Surrogate-model predictions

We ran ML-HSE06 on Br on the O site next to a Hf atom occupying a Ge site in tetragonal GeO2 and found that its binding energy for all-neutral constituents is -0.07 eV.

When Se replacing a C atom beside a Pt atom occupying a C site in 4H-SiC is calculated with ML-estimated HSE06, the neutral complex dissociation energy is 1.73 eV.

When a nearest-neighbor pair of an O interstitial and substitutional C on the Ge sublattice in SiGe, ordered as zinc blende (the real alloy is random) is calculated with surrogate HSE06, the binding energy (positive if they attract) (between neutral defects) is 0.65 eV.

When Ga on N's site next to a vacancy of Al in wurtzite AlN is calculated with ML-HSE06, the complex binding energy for total charge +1 is 6.67 eV.

We ran surrogate HSE06 on a complex of an Al_Hf substitution and an O_i interstitial in monoclinic HfO2 (remark: shallow levels aren't counted) and found that its +1/0 transition level relative to the CBM (downward) is 4.31 eV.

When Hf at a site normally held by In as a nearest neighbour of the V_In defect in zinc-blende InP is calculated with ML-predicted HSE06, the binding energy for E_F pinned at the conduction band's bottom is 1.01 eV.

When a single H interstitial next to Cu occupying one Zn site in zinc-blende ZnS is calculated with ML-HSE06, the association energy for Cu_Zn(-1) + H_i(-1) → Cu_Zn–H_i(-2) is -0.3 eV.

When the Mg_Sc-V_Sc complex in cubic Sc2O3 (Ia-3) is calculated with ML-predicted HSE06, the binding energy when E_F lies at the conduction band's bottom is -0.64 eV.

We ran estimated HSE06 on Na at a site normally held by In adjacent to Fe at a site normally held by In in bixbyite In2O3 (Ia-3) (remark: shallow levels aren't counted) and found that its -1/-2 level relative to the VBM is 1.55 eV.

When a single W atom replacing Ti adjacent to substitutional F on the O site in anatase TiO2 is calculated with ML-estimated HSE06, the binding energy (positive if they attract) (F_O(+1) + W_Ti(+2) → F_O–W_Ti(+3)) is -0.31 eV.

We ran estimated HSE06 on vacancy-assisted Se on Si sites (with V_Si) in charge state +2 in Si (diamond-cubic) and found that its activation energy for migration is 2.05 eV.

When a single Cr interstitial with N at an interstitial site as its nearest neighbour in HfZrO4 (Pc) (an ordered alloy) is calculated with ML-estimated HSE06, the binding energy (positive if they attract) (Fermi level at mid-gap) is 1.31 eV.

When Br on Te's site next to interstitial Fe in zinc-blende CdTe is calculated with surrogate HSE06 (remark: shallow levels aren't counted), the transition level for +2/+1 relative to the VBM is 0.59 eV.

When Sn migration by the vacancy mechanism in NiSi2 (Fm-3m) (fluorite-type, on Si's site, paired with a vacancy of Si) is calculated with ML-r2SCAN, the hopping barrier for long-range diffusion is 1.84 eV.

When a nearest-neighbor pair of the nitrogen vacancy and indium on the gallium site in wurtzite GaN is calculated with ML-estimated HSE06 (remark: shallow levels aren't counted), the thermodynamic charge transition level (0/-1) from the valence band is 3.19 eV.

We ran estimated HSE06 on the 1NN complex of the Nb-on-Sn substitution with interstitial C in rutile SnO2 (P42/mnm) and found that its binding energy in the neutral charge state is 0.72 eV.

When the Al-on-Mo substitution with one Ga atom in place of a host S atom as its nearest neighbour in 2H-MoS2 is calculated with ML-predicted HSE06 (remark: shallow levels aren't counted), the ε(0/-1) − E_V is 0.45 eV.

When a complex of B in place of one Al atom and an extra, interstitial Cu atom in corundum (Al2O3) is calculated with ML-predicted HSE06 (remark: shallow levels aren't counted), the ε(-1/-3) above the valence band maximum is 7.87 eV.

When Ga substituting for O immediately neighbouring one K atom in an interstitial position in alpha-quartz SiO2 (P3221) is calculated with ML-HSE06 (remark: shallow levels aren't counted), the CBM-referenced depth of ε(+3/+2) is 6.41 eV.

We ran ML-predicted HSE06 on a Ga atom occupying a Si site paired with a vacant O site in orthorhombic Si2N2O and found that its pair binding energy (Ga_Si(-1) + v_O(+2) → Ga_Si–v_O(+1)) is 2.48 eV.

When a missing silicon atom beside a Lu_Si substitution in β-Si3N4 is calculated with ML-HSE06, the energy lowering upon pairing, Lu_Si(-1) + v_Si(-1) → Lu_Si–v_Si(-2) is 1.11 eV.

We ran surrogate HSE06 on the Ni_i defect directly beside the In-on-Zn substitution in zinc-blende ZnSe and found that its Fermi-level-dependent binding energy at the valence band's top is -0.85 eV.

When F occupying one O site immediately neighbouring the Li interstitial in β-Ga2O3 is calculated with ML-HSE06, the binding energy (positive if they attract) (F_O(+1) + Li_i(+1) → F_O–Li_i(+2)) is -0.39 eV.

We ran ML-estimated HSE06 on Ta on the Sn sublattice and Na at a site normally held by Sn on neighbouring sites in litharge-type SnO and found that its binding energy for Na_Sn(-1) + Ta_Sn(+1) → Na_Sn–Ta_Sn(0) is 0.31 eV.

We ran ML-predicted HSE06 on a single F vacancy with Mo on the Ca sublattice as its nearest neighbour in fluorite CaF2 and found that its binding energy (positive if they attract) (Mo_Ca(-2) + v_F(-1) → Mo_Ca–v_F(-3)) is 0.96 eV.

When the Ge_Zn–V_Zn complex in charge state 0 in ZnTe (F-43m) (zinc-blende) is calculated with surrogate r2SCAN, the diffusion barrier is 1.69 eV.

When C on Sb's site next to F on Sb's site in zinc-blende GaSb (F-43m) is calculated with ML-HSE06 (remark: shallow levels aren't counted), the transition level above valence band (0/-1) is 0.46 eV.

We ran surrogate HSE06 on S on O's site next to interstitial Cu in monoclinic ZrO2 and found that its binding energy (positive if they attract) (between neutral defects) is 0.66 eV.

When a nearest-neighbor pair of a P_C substitution and substitutional Au on the C sublattice in C (Fd-3m) is calculated with ML-HSE06, the pair binding energy at total charge -2 is 3.77 eV.

We ran ML-predicted HSE06 on the +1 state of interstitial P in MgO (Fm-3m) (rock-salt) and found that its hopping barrier for long-range diffusion is 1.4 eV.

When a complex of Sn on the Ga sublattice and Y at a site normally held by In at nearest-neighbour separation in CuAu-I ordered InGaAs2 (P-4m2) (an ordered alloy) is calculated with ML-HSE06, the charge-neutral pair binding energy is -0.03 eV.

When B on Ge's site next to Pt on Ge's site in diamond-cubic Ge (Fd-3m) is calculated with surrogate HSE06 (remark: shallow levels aren't counted), the thermodynamic charge transition level (0/-1) from the valence band is 0.29 eV.